| Formula | Symmetry | Theory | ρ(300 K) [μΩ·cm] |
|---|---|---|---|
| GaAu4 | I4/m | ML-GGA-PBEsol | 9.8 |